ML-r²SCAN+rVV10 predicts that ML SnS supported on Ca$_{2}$N has a work of adhesion W$_{adh}$ for rigid separation of 2.32 J/m².

ML-r²SCAN with HSE06 band edges gives the point defect Ba$_{Rb}$ in tetragonal Rb$_{2}$UO$_{4}$ in I4/mmm (at the chemical potential limit most favorable to the defect) (remark: further charges may be stable) a formation energy (E$_{F}$ = E$_{g}$/2) of -0.66 eV.

an ML model of a calculation of effective masses (r²SCAN on HSE06's structure, without spin-orbit coupling) predicts that orthorhombic Ba$_{2}$MoO$_{5}$ in Pnma has a mean hole effective mass m$_{h}$* of 5.4 m_0.

ML-r2SCAN meta-GGA gives a-Si$_{0.47}$Mg$_{0.37}$Al$_{0.16}$O$_{1.55}$ (remark: a learned potential made the glass) an estimated energy gap including band tails of 4.28 eV.